Surrogate-model predictions

Formula	Space group	System	Functional	Remark	Result
litharge-type SnO	-	interstitially diffusing Ge in charge state 0	ML-predicted HSE06	-	migration energy 0.84 eV
GaP	-	Si interstitial, q = +1, zinc-blende	ML-r2SCAN	-	diffusion barrier 0.97 eV
beta-Si3N4	-	nearest-neighbour configuration of interstitial C and C at a site normally held by Si	ML-estimated HSE06	-	neutral complex dissociation energy 2.98 eV
GaN	P63mc	migration of interstitial F, wurtzite, charge +1	surrogate r2SCAN	-	activation energy for migration 1.84 eV
wurtzite BeO	P63mc	Ca in place of one Be atom paired with Na in place of one Be atom	ML-predicted HSE06	shallow levels aren't counted	ε(0/-1) referenced to the valence band edge 1.58 eV
Ga2O3	-	Ni on the Ga site paired with a Ga vacancy in charge state -3, β-phase	ML-predicted r2SCAN	-	rate-limiting migration barrier 1.93 eV
diamond cubic Si	-	complex of the Mn interstitial and the Mn_i defect at nearest-neighbour separation	ML-HSE06	-	binding energy (attraction positive) for Mn_i(0) + Mn_i(0) → Mn_i–Mn_i(0) 1.13 eV
bulk hexagonal BN	-	nearest-neighbor pair of a W_B substitution and Sr on the B site	ML-predicted HSE06	shallow levels aren't counted	transition level for +1/0 relative to the VBM 2.57 eV
4H-SiC	-	Lu_i in the +1 charge state	ML-estimated r2SCAN	-	rate-limiting migration barrier 1.95 eV
zinc-blende ZnSe	F-43m	one Be atom in an interstitial position adjacent to the Ca-on-Zn substitution	ML-estimated HSE06	-	defect-pair binding energy for Ca_Zn(0) + Be_i(+2) → Ca_Zn–Be_i(+2) 0.24 eV
rutile SnO2	-	C substituting for O and Ca substituting for Sn side by side	ML-predicted HSE06	-	stabilization energy of the pair in C_O(+4) + Ca_Sn(-2) → C_O–Ca_Sn(+2) 4.31 eV
InGaZnO4	P2/m	single W atom replacing In and a single Sb atom replacing Zn side by side, an ordered alloy	ML-estimated HSE06	-	binding energy associated with Sb_Zn(+1) + W_In(+2) → Sb_Zn–W_In(+3) -0.5 eV
rutile TiO2	-	Si_Ti-V_O complex	ML-HSE06	-	binding energy for Si_Ti(0) + v_O(+2) → Si_Ti–v_O(+2) 0.26 eV
zircon, ZrSiO4	-	Te occupying one O site in the first coordination shell of Al at a site normally held by Zr	ML-HSE06	-	binding energy (positive if they attract) (Al_Zr(-1) + Te_O(0) → Al_Zr–Te_O(-1)) 1.04 eV
HfZrO4	Pc	C_Hf-Cd_Zr pair, an ordered alloy	ML-HSE06	-	complex binding energy for total charge +3 1.21 eV
AlAs	F-43m	Zr_Al with a neighbouring V_Al carrying total charge -2, zinc-blende	surrogate r2SCAN	-	migration enthalpy 2.01 eV
c-In2O3	-	substitutional Ta on the In site with Be occupying one In site as its nearest neighbour	surrogate HSE06	-	binding energy (positive if they attract) (Be_In(-1) + Ta_In(+2) → Be_In–Ta_In(+1)) 1.01 eV
Y3Al5O12	Ia-3d	vacancy-assisted S on O sites (with V_O) in charge state 0, garnet	estimated r2SCAN	-	migration barrier 3.61 eV
cubic Sc2O3	Ia-3	Be_Sc substitutional defect in the first coordination shell of a single Sc vacancy	surrogate HSE06	-	binding energy (positive if they attract) (Be_Sc(-1) + v_Sc(-1) → Be_Sc–v_Sc(-2)) 0.95 eV
YF3	Pnma	vacancy-mediated I_F (V_F partner) in charge state +1, orthorhombic	estimated r2SCAN	-	migration barrier 1.57 eV
GaAs	F-43m	interstitial Co diffusion, zinc-blende, charge +2	surrogate r2SCAN	-	kinetic barrier to long-range diffusion 0.5 eV
wurtzite AlN	P63mc	Sn_Al substitutional defect and Mg at a site normally held by Al on neighbouring sites	surrogate HSE06	-	binding energy for Mg_Al(-1) + Sn_Al(+1) → Mg_Al–Sn_Al(0) 0.56 eV
ZnS	F-43m	interstitial Bi diffusion, zinc-blende, charge +3	surrogate r2SCAN	-	migration barrier 1.27 eV
diamond	-	one Y atom in place of a host C atom directly beside the Pt_C substitutional defect	ML-HSE06	-	complex binding energy for total charge 0 4.3 eV